Datasheet — Ba2VBiO6
ML-estimated smallest direct gap ........ 3.53 eV